Estimated by a model fitted to DFT

surrogate r2SCAN+rVV10 predicts that a hexagonal Hf5Ge3(10-10)/rhombohedral KErTe2(10-14) stack (remark: this method failed a lab check: work of separation) has a work of interfacial separation of 1.6 J/m2.

surrogate r2SCAN+rVV10 gives a hexagonal Re(10-10)/cubic TiN(100) stack a work of interfacial separation of 2.6 J/m2.

surrogate r2SCAN+rVV10 predicts that Pnnm NiSb2(010) on I41/amd TiO2(112) (remark: this method failed a lab check: work of separation) has a work of interfacial separation of 0.3 J/m2.

surrogate r2SCAN+rVV10 gives a tetragonal FePt(001)/bcc Na(100) stack a work of interfacial separation of 1.8 J/m2.

surrogate r2SCAN+rVV10 gives a tetragonal ZnF2(100)/zinc-blende BeTe(110) stack a work of interfacial separation of 1.3 J/m2.

surrogate r2SCAN+rVV10 gives a cubic Ir3Ge7(110)/fcc Pt(110) stack a work of interfacial separation of 3.7 J/m2.

surrogate r2SCAN+rVV10 gives a pyrite-type CuS2(100)/defect chalcopyrite ZnIn2Se4(001) stack (remark: this method failed a lab check: work of separation) a work of interfacial separation of 0.6 J/m2.

surrogate r2SCAN+rVV10 gives an orthorhombic TiGe2(001)/cubic PbS(100) stack (remark: this method failed a lab check: work of separation) a work of interfacial separation of 1.1 J/m2.

surrogate r2SCAN+rVV10 gives a tetragonal TiAl(101)/L12 Ni3Si(100) stack a work of interfacial separation of 5.2 J/m2.

surrogate r2SCAN+rVV10 predicts that I4mm BaSrTi2O6(100) [perovskite (110)] on R3m MoS2(0001) has a work of interfacial separation of 0.4 J/m2.

surrogate r2SCAN+rVV10 gives Fm-3m MgO(100) on Fm-3m CaO(100) a work of interfacial separation of 0.5 J/m2.

surrogate r2SCAN+rVV10 predicts that a fluorite CaF2(110)/trigonal BaMg2As2(0001) stack has a work of interfacial separation of 1 J/m2.

surrogate r2SCAN+rVV10 gives the CeO2(111)/Ba(110) interface (remark: this method failed a lab check: a work of adhesion's change between two substrates) a work of separation (WoS) of 2 J/m2.

surrogate r2SCAN+rVV10 predicts that a hexagonal Co(0001)/rhombohedral NaInSe2(10-14) stack (remark: this method failed a lab check: work of separation) has a work of interfacial separation of 1.4 J/m2.

surrogate r2SCAN+rVV10 predicts that a tetragonal Ni2B(110)/cubic BP(110) stack (remark: this method failed a lab check: work of separation) has a work of interfacial separation of 3.1 J/m2.

surrogate r2SCAN+rVV10 predicts that a hexagonal TaS2(0001)/rhombohedral Ti2O3(01-12) stack has a work of interfacial separation of 1.4 J/m2.

surrogate r2SCAN+rVV10 gives P4132 Mo3Al2C(110) on F-43m ZnSe(110) (remark: this method failed a lab check: work of separation) a work of interfacial separation of 1.5 J/m2.

surrogate r2SCAN+rVV10 predicts that a monoclinic Nb2O5(100)/rhombohedral AlF3(0001) stack has a work of interfacial separation of 1.2 J/m2.

surrogate r2SCAN+rVV10 gives a cubic Xe(100)/tetragonal Cu2CdSnS4(001) stack a work of interfacial separation of 0.2 J/m2.

surrogate r2SCAN+rVV10 predicts that a tetragonal TiAl3(112)/hexagonal Ta3AlC2(0001) stack has a work of interfacial separation of 4.2 J/m2.

surrogate r2SCAN+rVV10 gives Pm-3m TbMg(110) on P-6m2 MoP(0001) a work of interfacial separation of 3.5 J/m2.

surrogate r2SCAN+rVV10 predicts that a tetragonal Ti5Si4(001)/orthorhombic CaTi2O4(001) stack has a work of interfacial separation of 2.2 J/m2.

surrogate r2SCAN+rVV10 gives Fm-3m Cu(111) on Pm-3m ScPd3(110) a work of interfacial separation of 3.3 J/m2.

surrogate r2SCAN+rVV10 gives I4/mcm Ta2Ni(110) on Pa-3 RuSe2(100) (remark: this method failed a lab check: work of separation) a work of interfacial separation of 3.4 J/m2.